# Neural-network predictions

According to ML-r2SCAN+rVV10 with HSE06 band edges, monolayer BiOBr on WSi2(110) (remark: this method failed a lab check) has an electron barrier of -0.6 eV.
According to ML-DFT-r2SCAN, SrZn2As2 in P-3m1 (at 300 K) has an isotopically pure lattice thermal conductivity of 5 W/(m K).
At the ML model of the study of adsorption in HSE06+D4 (starting from r2SCAN's structures) level, TiYAg4 (10-12) in P6/mmm, No. 191 shows an adsorption energy of N by HSE06+D4 of -1.9 eV.
At the ML-r2SCAN+rVV10 level, Hf16Cu14CdO7 in P-1, No. 2 shows a bulk modulus of 162 GPa.
At the ML-r2SCAN+rVV10 level, Na2PbSe3 in Cmc2_1, No. 36 shows an energy of formation of -0.8 eV/atom.
At the ML-r2SCAN+rVV10 level, amorphous Y72As21Ni7 oxide (remark: a learned potential made the glass) shows a Young's modulus of 103 GPa.
According to ML-HSE06 with spin–orbit coupling, Ga0.5625Al0.4375Sb/AlSb0.875As0.125, (001) orientation, at the in-plane lattice constant of In0.875Al0.125As (remark: this method failed a lab check) has a hole barrier from the first layer into the second of 0.4 eV.
At the ML-DFT-r2SCAN level, Hf2Be3Co in R-3m, No. 166 shows a plasma frequency of 3.9 eV.
According to ML-DFT-r2SCAN, Cu6TaF12 in R-3, No. 148 (remark: without LO-TO splitting) has a top optical phonon of 644 cm-1.
According to ML-DFT-r2SCAN, ZrAg on β-Ga2O3(100) has an interface energy of -3.3 J/m².
According to an ML model of the study of a defect (r2SCAN, against HSE06's band edges), a Mg interstitial in SrCa2O3 in P-3m1, No. 164 (remark: further charges may be stable) has a defect's formation energy in mid-gap, under the growth that favours it of 1.1 eV.
According to ML-r2SCAN+rVV10, Pb(111)/single-layer MoSSe (Se side down) has a unrelaxed work of separation of 0.4 J/m².
According to ML-r2SCAN with HSE06 band edges, substitutional C on the P site in CaIn2P2 in P6_3/mmc, No. 194 (remark: further charges may be stable) has a transition level above valence band (0/-1) of 0.0 eV.
At the ML-DFT-r2SCAN level, crystalline TiW/amorphous ZrO2 (remark: a learned potential made the glass; this method failed a lab check) shows an effective work function of 3.7 eV.
At the ML-DFT-r2SCAN level, a-Sn18.8Al17.4O63.8 (remark: a learned potential made the glass) shows a static dielectric constant of 12.
According to ML-r2SCAN+rVV10, K2PbTe2 in Pnma, No. 62 has a mean electron mass of 0.6 m_e.
According to ML-DFT-r2SCAN, ZnAl4O7 (210) in Pmn2_1, No. 31 has a surface energy of 1.3 J/m2.
According to ML-DFT-r2SCAN, Ca2YInO in P4/mmm has a bulk modulus of 66 GPa.
According to ML-r2SCAN+rVV10, the (001) surface of AgAl5Se8 in P-42m has a surface energy of 0.4 J/m2.
At the ML-r2SCAN and r2SCAN+rVV10 level, Cs2K4CdAs16 in P-1, No. 2 shows an electronic permittivity of 5.8.
According to ML-DFT-r2SCAN, F(ClO4)2·3H2O (11-22) in P6_3/m, No. 176 (from the bulk band edges) has an ionization energy of 8.5 eV.
According to ML-r2SCAN+rVV10 with HSE06 band edges, the cubic Rb2PtCl6(110)/orthorhombic SrH2(011) interface has a valence offset (film less substrate) of -1.5 eV.
At the ML-DFT-r2SCAN level, Y3Hf9Re5N15 in P3, No. 143 shows a bulk modulus of 259 GPa.
According to ML-r2SCAN+rVV10 with HSE06 band edges, an Au(001)/K-terminated KMgF3(001) stack has an electron barrier of 6.0 eV.
According to an ML model of a learned potential, a-AsSbS (atomic ratio As:Sb:S = 41:11:48) has a density of 3.5 g/cm³.
According to ML-DFT-r2SCAN, amorphous CoFeB alloy (atomic ratio Co:Fe:B = 70:13:17) (remark: a learned potential made the glass) has a density of 8.3 g/cm³.
At the ML-r2SCAN+rVV10 level, Fm-3m ThN(111) on Fm-3m Al(100) (remark: this method failed a lab check) shows a work of separation of 2.9 J/m².
According to ML-r2SCAN+rVV10, amorphous Ge77Mg23 oxide (remark: a learned potential made the glass) has a density of 4.0 g/cm³.
At the ML-r2SCAN+rVV10 level, cubic Laves phase ZrW2(110) covered by bct In(001), coincidence cell 2 (remark: this method failed a lab check) shows a work of separation of 3.3 J/m².
At the ML-RPBE level, MnRh4 (121) in I4/m, No. 87 shows an adsorption energy of N by RPBE of -0.4 eV.
According to ML-HSE06 with spin–orbit coupling, In0.375Ga0.625As0.25P0.75/Ge0.65625Si0.34375, (110) orientation, at the in-plane lattice constant of Ge (remark: this method failed a lab check) has a hole barrier from the first layer into the second of -0.6 eV.
At the ML-DFT-HSE06 level, FeTaVO6 in P4_2nm, No. 102 shows an electronic permittivity of 6.1.